Approximate values from a learned model for materials that may not exist:

ML-r2SCAN+rVV10 run on Mg2Mo2RuSe5O (Pm) finished: formation energy = -1.1 eV per atom
ML-r2SCAN meta-GGA run on hydrogen in tantalum at 550 K finished: free energy of segregation to grain boundaries = -0.6 eV
ML-r2SCAN+rVV10 run on monolayer PbI2 on Co(0001) finished: unrelaxed work of separation = 0.6 J/m²
ML-r2SCAN meta-GGA run on TiGeMoO6 (P4_2nm), at 300 K finished: isotopically pure lattice thermal conductivity = 10 W/(m K)
ML-r2SCAN meta-GGA run on Zr4PS (I4_1md) finished: plasma frequency = 2.9 eV
ML-r2SCAN and r2SCAN+rVV10 run on strontium zinc sulfide SrZnS2 (Pca2_1) finished: electronic permittivity = 5.0
ML-r2SCAN meta-GGA run on scandium aluminum boride ScAlB3 (R-3m) finished: shear modulus = 137 GPa
ML-r2SCAN meta-GGA run on amorphous Hf46Mg18Se23Te13 (remark: a learned potential made the glass) finished: static dielectric constant = 18
ML-r2SCAN+rVV10 run on bilayer of AgLa2Se2O6F6 (remark: this method failed a lab check) finished: work of separation = 0.35 J/m²
an ML model of a dielectric-dependent hybrid with spin–orbit coupling run on YInO3–KNbO3 heterointerface, strained to KTaO3 (001) (remark: this method failed a lab check) finished: hole barrier from the first layer into the second = 0.0 eV
ML-r2SCAN meta-GGA run on FeRh2B (Pnma), Rh and Fe on each other's sites, charge: 0 finished: energy to exchange two nearby atoms = 0.8 eV
ML-r2SCAN meta-GGA run on erbium platinum silicide Er2PtSi3 (P6/mmm), (20-21) slab finished: work function = 3.9 eV
ML-r2SCAN meta-GGA run on strontium hafnium ruthenium oxide Sr2HfRuO6 (Fm-3m), (3 3 1) slab finished: work function = 3.8 eV
ML-r2SCAN+rVV10 run on amorphous Zr78Lu22 oxide (remark: a learned potential made the glass) finished: density = 6.3 g/cm³
ML-r2SCAN+rVV10 run on Mo(110)–LaScO3(010) interface (remark: this method failed a lab check) finished: work of separation = 1.8 J/m²
ML-r2SCAN and PBEsol+U run on SON (C2/m) finished: electronic permittivity = 3.7
ML-r2SCAN meta-GGA run on lithium nickel silicide Li2NiSi (P6_3/mmc) finished: predicted band gap = 0.0 eV
ML-HSE06 hybrid DFT run on calcium europium manganese oxide Ca2EuMnO6 (P-1) finished: formation energy = -2.5 eV per atom
ML-HSE06 with spin–orbit coupling run on Zn0.375Mg0.625S0.1875Te0.8125–ZnTe heterointerface, strained to CdSe0.75Te0.25 (110) (remark: this method failed a lab check) finished: hole barrier from the first layer into the second = -0.6 eV
ML-HSE06 hybrid DFT run on a-Ge0.06Si0.06Sb0.2Se0.68 (remark: a learned potential made the glass) finished: predicted gap without tail states = 2.0 eV
ML-r2SCAN meta-GGA run on LiPt4Fe3Hf8 intermetallic (Pm-3m) finished: bulk modulus = 157 GPa
ML-r2SCAN meta-GGA run on Sc2NF3 (R-3m) (remark: without LO-TO splitting) finished: highest zone-center phonon frequency = 692 cm⁻¹
ML-r2SCAN+rVV10 run on TaC(100)–monolayer WSe2 interface finished: unrelaxed work of separation = 0.6 J/m²
ML-r2SCAN+rVV10 run on ZrO(SnO3) (P-62c), (10-10) surface finished: surface energy = 1.3 J/m²
ML-r2SCAN meta-GGA run on tantalum niobium tungsten boride Ta2NbWB4 (Amm2) finished: resistivity at 300 K = 12 μΩ cm
ML-r2SCAN+rVV10 run on ScSb3Te6 (R-3m) finished: mean linear thermal expansion at 300 K = 14 ppm/K
ML-r2SCAN meta-GGA run on zinc copper aluminum selenide ZnCuAl2Se4 (Pnn2), at 300 K finished: isotopically pure lattice thermal conductivity = 6 W/(m K)
ML-r2SCAN meta-GGA run on a-Si0.04B0.5O0.08H0.38 (density 1.916 g/cm³) (remark: a learned potential made the glass) finished: static dielectric constant = 7.3
ML-r2SCAN with HSE06 band edges run on As4In2O9 (P-3c1), In-on-As antisite (In_As), in the growth that favours it most (remark: further charges may be stable) finished: formation energy with Fermi level in mid gap = 1.3 eV
ML-r2SCAN+D3 run on a-Al0.1Ge0.16Te0.54Se0.2 (remark: a learned potential made the glass) finished: formation energy = -0.1 eV/atom
ML-r2SCAN+U run on MnAl2CuGeO7(11-20) surface (R-3m) finished: surface energy = 1.4 J/m²
ML-HSE06 hybrid DFT run on RaCuHfSnO6 (F-43m) finished: predicted band gap = 3.2 eV